Machine-learned estimates follow: all values approximate what the named method would give, and none is a calculation or measurement. Some random noise has been added.

For a dopant-vacancy complex of composition SbSeV in diamond cubic Si, the ML-HSE06 hybrid DFT vacancy-dopant cluster binding energy (amount by which the neutral cluster lies below all its isolated neutral parts) is 4.6 eV.
This section concerns the complex formed when one lithium atom in an interstitial position joins a complex of one vacancy and one Sb on adjoining lattice sites in diamond-cubic germanium (remark: all defects neutral), whose interstitial-to-cluster binding energy in ML-HSE06 hybrid DFT is 1.48 eV.
When the Mo–Au complex (Mo_{i}–Au_{Ge}) in Ge is treated with ML-HSE06 hybrid DFT, the complex binding energy (positive means attraction) for neutral pair from neutral constituents is about 1.4 eV.
If you need the binding energy of the complex (neutral defects, positive means attraction) for Se on Si's site next to W on Si's site in zinc-blende SiGe (F-43m, an ordered alloy), ML-HSE06 hybrid DFT gives about 1.7 eV.
For the binding energy of the complex (positive means attraction) for neutral defects for the Co_i–Pt_Ge pair in zincblende Si0.5Ge0.5 (ordered mixed crystal), the ML-HSE06 hybrid DFT value is 1.7 eV.
Modelling a Br_{Ge}-Ba_{Ge} pair in α-germanium with ML-HSE06 hybrid DFT, one finds that the complex binding energy for neutral defects (> 0 is attractive) is 3.2 eV.
For the Ru_i defect bound to the SeV complex in diamond-cubic germanium (Fd-3m), ML-HSE06 hybrid DFT gives the interstitial binding energy (relative to the existing neutral cluster and a distant neutral interstitial, positive if bound) as 3.3 eV.
The value we adopt for the ML-HSE06 hybrid DFT complex binding energy (energy released on pairing) for neutral pair from neutral constituents of the complex formed by barium substituting for silicon and calcium substituting for silicon in zinc-blende Si₀.₅Ge₀.₅ (chemically ordered alloy) is about 1.5 eV.
The ML-HSE06 hybrid DFT binding energy (positive if they attract) (between neutral defects) for the complex formed by the silver interstitial and substitutional fluorine in α-germanium is 2.4 eV.
Here the sequential binding energy (energy with which the preformed neutral cluster holds one further neutral interstitial) for a single tungsten interstitial added to a monovacancy with four As substituted in its first shell in diamond cubic Si (Fd-3m) is given by ML-HSE06 hybrid DFT as about 1.1 eV.
ML-HSE06 hybrid DFT | the Cd-H pair (Cd(Si)–H(i)) in Si | binding energy (> 0 is attractive) for neutral pair from neutral constituents | 1.60 eV
The ML-HSE06 hybrid DFT result for the cumulative binding energy of a cluster of three As and one Be substituted next to a vacancy in diamond-cubic Ge (Fd-3m, no. 227) (remark: all defects neutral) is about 5.5 eV.
Density functional theory with ML-HSE06 hybrid DFT puts the total neutral-cluster binding energy for a vacancy with two Se and two Si on neighbouring lattice sites in diamond-cubic Ge (#227) at about 4.2 eV.
In ML-HSE06 hybrid DFT, the pairing energy for neutral defects (> 0 is attractive) associated with the (Ga_Ge + Au_i) complex in α-Ge is 0.6 eV.
The predicted pairing energy for neutral defects (> 0 is attractive) for an O_i-Nb_i pair in zinc-blende Si0.5Ge0.5 (an ordered alloy), using ML-HSE06 hybrid DFT, is 0.5 eV.
According to ML-HSE06 hybrid DFT, the interstitial detachment energy (cost of moving the added interstitial far from the cluster, all species neutral) for the dopant-decorated vacancy CV in α-germanium with an interstitial zinc atom attached equals 5.5 eV.
Property: trap binding energy (last interstitial only, all species neutral, positive if trapped); system: a monovacancy with four Bi substituted in its first shell in diamond-cubic Ge after capturing interstitial lithium; ML-HSE06 hybrid DFT value: 0.90 eV.
The ML-HSE06 hybrid DFT number for the pairing energy for neutral pair from neutral constituents (energy released on pairing) of a complex of an interstitial chlorine atom and substitutional manganese in diamond cubic silicon (Fd-3m, cubic) is 0.46 eV.
